Surrogate-model predictions

With ML-predicted DFT-HSE06, we obtain for a complex of vanadium at an interstitial site and Li at an interstitial site in monoclinic HfO₂ (space group P2₁/c) a binding energy Eb for Fermi level at the host's own trapped hole's level (> 0 is attractive) of -0.41 eV.
Calculations on Ag on the C sublattice in the first coordination shell of Mg substituting for Si in 4H-SiC with estimated HSE06 yield a binding energy (positive if they attract) (Ag_C(+1) + Mg_Si(0) → Ag_C–Mg_Si(+1)) of 3 eV.